ML estimates (not calculations).

zinc silicon nitride (Pna21), aluminum-for-zinc substitution (Al(Zn)), growth conditions giving the lowest defect formation energy by ML-r²SCAN with HSE06 band edges (remark: further charges may be stable) → defect formation energy at mid-gap -0.11 eV
Cd2SnSiAs4 (I-4) by ML-r²SCAN+rVV10 → hole mass 0.37 m₀
Lu2Sc6NiO13 (Ia-3), aluminum-for-scandium substitution (Al(Sc)), growth conditions giving the lowest defect formation energy by ML-r²SCAN with HSE06 band edges (remark: further charges may be stable) → defect formation energy at mid-gap 0.64 eV
Ti15N13(01-18) (R3m) by an ML model of the study of adsorption in HSE06 (starting from r²SCAN's structures) → ΔE_N* (HSE06) -2.98 eV
Co/Si(100) interface, with interfacial Mg by ML-r²SCAN with HSE06 band edges (remark: this method failed a lab check) → n-type barrier height 0.53 eV
NdBe2BN3H (P-62c) by ML-HSE06 hybrid DFT → high-frequency dielectric constant ε_∞ 5.05
Ca2InNbN4 (P21/m), (10-2) surface by ML-r2SCAN meta-GGA → E_surf 0.98 J m⁻²
Na4Ca4BeGa2F20 (Cmmm) by ML-r2SCAN meta-GGA → electron band mass 0.66 m₀